Properties predicted by machine learning for materials that may not exist

Crystal & Symmetry & Method & Imaginary part of the dielectric constant due to interband transitions at 0.75 eV \\
\hline
Ba6Na12ZnCu6F2 & Imm2 & ML-r2SCAN meta-GGA & 40.4 \\
TaGePt12 & P-3 & ML-r2SCAN meta-GGA & 74 \\